Surrogate-model predictions for real and hypothetical materials.

When tetragonal C₈H₄AgN₄NiS₄ (space group P4₂/mmc, #131) is calculated with ML-r²SCAN+rVV10 (remark: without LO-TO splitting), the top optical phonon is 3194 cm-1.
When Sr2PbSe3 (space group Immm) is calculated with ML-r²SCAN+rVV10 (remark: without LO-TO splitting), the top optical phonon is 154 cm-1.
When CsK<sub>2</sub>MnF<sub>7</sub> (space group P4/mbm, no. 127) is calculated with ML-r²SCAN+U (remark: without LO-TO splitting), the top optical phonon is 646 cm-1.
We ran ML-r²SCAN+U on BaMnYbCl<sub>7</sub> (space group C2/c, no. 15) (remark: without LO-TO splitting) and found that its top optical phonon is 282 cm-1.